ML estimates for known or invented materials (not first-principles results)

YAgSe2 [P212121], zirconium replacing yttrium by ML-DD-RSH-CAM (remark: further charges may be stable) → (1+/0) charge transition level above the VBM 1.49 eV